Predictions of a model fitted to DFT for materials that may not exist (not first-principles results)

With ML-r²SCAN with HSE06 band edges, we obtain for a Sc3In/AlGaN2(000-1) Schottky junction (remark: this method failed a lab check) a Schottky barrier to the conduction band of 1.03 eV. With ML-r2SCAN, we obtain for DyCu4Au (Im-3) a compression modulus of 131 GPa. Calculations on the cubic YZn(111)/tetragonal Si3Ge(112) [diamond structure (110)] interface with ML-r²SCAN+rVV10 (remark: this method failed a lab check) yield an ideal work of separation (W_sep) of 2.87 J m-2. With ML-r²SCAN with hybrid band edges, we obtain for amorphous Ti0.8Al0.2O1.9 on 4H-SiC (remark: a learned potential made the glass; this method failed a lab check) a conduction band offset Ec(Ti0.8Al0.2O1.9) − Ec(4H-SiC) of -0.31 eV. Calculations on a Lu3Si5/AlN(0001) Schottky junction with ML-r2SCAN yield an interfacial energy of 1.25 J m-2. Calculations on a Mo(V) center in scandium vanadium oxide ScVO4 (#141) with ML-r²SCAN with HSE06 band edges (remark: further charges may be stable) yield a transition level ε(+1/0) measured from the VBM of 3.72 eV. Calculations on a (110)-oriented surface of GaAlH2Se4 (#33) (from the bulk band edges) with ML-HSE06 yield an ionization energy of 6.57 eV. With ML-HSE06+SOC, we obtain for the AlAs/HgCdS (Hg content 43.75%) heterojunction, (110) orientation, at the in-plane lattice constant of GaAs (remark: this method failed a lab check) a conduction band offset Ec(Hg0.4375Cd0.5625S) − Ec(AlAs) of -1.19 eV. With ML-DD-RSH-CAM, we obtain for In on Sn's site in Nb2NiRuSn2 (I-42d) (remark: further charges may be stable) a transition level ε(0/-1) measured from the VBM of 0.00 eV. With ML-r²SCAN+U, we obtain for the manganese chromium tungsten oxide MnCrWO6 (#2) a formation energy per atom of -2.17 eV atom⁻¹. With ML-r2SCAN, we obtain for the strontium titanium boride SrTi4B4 (#86) an estimated VBM–CBM gap of 0.00 eV. With ML-r²SCAN+rVV10, we obtain for the cubic LaMg(100)/hexagonal WSe2(0001) interface (remark: this method failed a lab check) an ideal work of separation (W_sep) of 1.07 J m-2. With ML-r2SCAN, we obtain for a dilute Sc solute in Zn (Fm-3m) a heat of solution ΔH_sol from the pure element of -1.04 eV. With ML-PBEsol, we obtain for Al2Mg intermetallic (#140) a room-temperature resistivity of 5.6 micro-ohm cm. Calculations on a-GeS9 with ML-r²SCAN+D3 (remark: a learned potential made the glass) yield an estimated Eg excluding tail states of 2.49 eV. With ML-r2SCAN, we obtain for a (001)-oriented surface of AgSbS3 (#62) an ionization energy of 5.49 eV. With ML-HSE06+SOC, we obtain for AlAs0.1875P0.8125/In0.0625Al0.1875Ga0.75As0.5P0.5 on AlAs0.9375P0.0625(001) (remark: this method failed a lab check) a valence band offset Ev(AlAs0.1875P0.8125) − Ev(In0.0625Al0.1875Ga0.75As0.5P0.5) of -0.55 eV. With ML-r²SCAN+rVV10, we obtain for a-Si15.1Al14.7Sr8.9O61.2 (remark: a learned potential made the glass) a per-atom formation energy of -3.19 eV atom⁻¹. With ML-r²SCAN+rVV10, we obtain for a (221)-oriented surface of RuIn31Po16S32 (#8) a surface energy σ of 0.48 J m-2. Calculations on a-Al17.9La16Si2.7Ti2.3O61 with an ML model of a learned potential yield a specific mass of 4.52 g/cm^3. Calculations on the rock-salt MgO(100)/rhombohedral NdAlO3(10-11) interface with ML-r²SCAN+rVV10 (remark: this method failed a lab check) yield an ideal work of separation (W_sep) of 0.80 J m-2. With ML-r²SCAN+rVV10, we obtain for C20O14Ni (#2) an average electron effective mass of 4.8 m_e. With ML-r²SCAN+rVV10, we obtain for a (001)-oriented surface of AgNaSiF6 (#18) a surface energy σ of 0.38 J m-2. Calculations on the thallium lead fluoride Tl2Pb3F8 (#12) with ML-r²SCAN+U yield a compression modulus of 23.2 GPa. Calculations on a-Al26.6Mg6Si4Ti3.2O60.2 with an ML model of a learned potential yield a specific mass of 2.89 g/cm^3. With ML-r2SCAN, we obtain for TaCr4Al intermetallic (#216) a compression modulus of 236 GPa. With ML-r²SCAN+rVV10 with HSE06 band edges, we obtain for a Ru(0001) coating on Si2N2O(010) (sinoite type) a Schottky barrier to the conduction band of 4.25 eV. Calculations on the (112) surface of WGa3 (I4/mmm) with ML-r2SCAN yield an electron work function of 4.47 eV. With ML-r²SCAN+D3, we obtain for a-GaGeSeS (atomic ratio Ga:Ge:Se:S = 6:28:34:32) (remark: a learned potential made the glass) a ΔE_form of -0.27 eV atom⁻¹. With ML-RPBE, we obtain for a (001)-oriented surface of MgV10Pd7 intermetallic (#12) a DFT-RPBE adsorption energy E_ads of H of -0.10 eV. With ML-r2SCAN, we obtain for an ErAu2/Si(111) Schottky junction, with interfacial S an interfacial energy of 0.24 J m-2. Calculations on La2YMg3Pt6 intermetallic (#139) with ML-r2SCAN yield a compression modulus of 102 GPa.